Within ML-r2SCAN, the orthorhombic distrontium titanate (111) surface (space group Fddd, no. 70) (from the bulk band edges) is found to have an ionisation energy of 4.0 eV.
Within ML-r²SCAN+rVV10 with HSE06 band edges, the P4/nmm BiOF (001)/P-3m1 Nd2O3 (01-11) heterojunction (remark: 4f levels left out) is found to have a ΔEv (film relative to the substrate) of -1.1 eV.
Within ML-HSE06, the tetragonal Tl3SbO4 (110) surface (space group P4122, no. 91) (from the bulk band edges) is found to have an ionisation energy of 5.2 eV.
Cd9Te7Se2 (space group Cmc21) was studied in ML-r²SCAN+rVV10, where its shear modulus G equals 13 GPa.
Within ML-r2SCAN, trigonal Zr3NbAl2C2 (space group P3m1, no. 156) is found to have a shear modulus G of 102 GPa.
The (102) surface of Al3GaSb4 (space group I-42m) was studied in ML-r2SCAN, where its meta-GGA (r2SCAN) adsorption energy for *H equals 0.5 eV.
monoclinic hydrazinium pentazolate (space group P21/c, no. 14) was studied in ML-HSE06, where its predicted energy band gap equals 6.0 eV.
A neutral vacant Pd site in orthorhombic Si3HgPd5Se4 (space group Cmcm, no. 63) (palladium chemical potential at its upper limit) was studied in ML-r2SCAN, where its formation enthalpy equals 1.8 eV.
Within ML-HSE06, rhombohedral LiNiScSO6 (space group R3, no. 146) is found to have a predicted energy band gap of 5.0 eV.
the tetragonal SrIr4Ga2Ge4 (110) surface (space group I-42m, no. 121) (from the bulk band edges) was studied in ML-HSE06, where its ionisation energy equals 4.0 eV.
tetragonal BiGaAlSe4 (space group P4/nnc, no. 126) was studied in ML-r²SCAN+rVV10, where its me* equals 1.2 m_e.
Within ML-r²SCAN+rVV10, orthorhombic PdSe8Cl2 (space group Pbca, no. 61) is found to have a K0 of 20 GPa.
tetragonal PbCuOSe (space group I4/mmm, no. 139) was studied in ML-r2SCAN, where its K0 equals 56 GPa.
Within ML-r2SCAN, the monoclinic BaCaFe4O7 (010) surface (space group Cc, no. 9) is found to have an ionisation energy of 3.8 eV.
the orthorhombic PuHf2N4 (112) surface (space group Pnma, no. 62) was studied in ML-r2SCAN, where its ionisation energy equals 4.2 eV.
Within ML-r2SCAN, a single selenium impurity atom in cubic elemental manganese (space group P4132, no. 213) is found to have a solution energy relative to the elemental solute of -0.2 eV.
the AlGaP (Al content 93.75%)/AlGaP (Al content 68.75%) heterojunction (substrate: Si0.75Ge0.25(110)) was studied in ML-HSE06 + SOC (remark: this method failed a lab check), where its ΔEv (first layer relative to the second layer) equals -0.2 eV.
Within ML-r²SCAN+U+rVV10, Nb4Sb3PO20 (space group P-1) is found to have a total (electronic + ionic) dielectric constant of 23.
Within ML-r2SCAN, PdSb on diamond (100) is found to have a specific interfacial energy of 4.5 J/m2.
P-4m2 InGaSb2(100) [zincblende (110)] on Fm-3m Li2O(111) was studied in ML-r²SCAN+rVV10 (remark: this method failed a lab check), where its W_sep equals 0.2 J/m2.
Within ML-r²SCAN with HSE06 band edges, α-FeSi2 on GaN (0001) (remark: this method failed a lab check) is found to have an electron Schottky barrier of 0.7 eV.
a-(La2O3)0.639(Y2O3)0.213(ZrO2)0.148 was studied in ML-r²SCAN with HSE06's shift (remark: a learned potential made the glass; this method failed a lab check), where its predicted E_Tauc equals 5.0 eV.
Within ML-r²SCAN+rVV10 with HSE06 band edges, P-3m1 SnSe2(0001) on Fm-3m Cs2TeCl6(110) is found to have a ΔEv (film relative to the substrate) of 0.5 eV.
tetragonal BaMgSn2O6 (space group P4/mmm, no. 123) was studied in ML-PBEsol, where its K0 equals 169 GPa.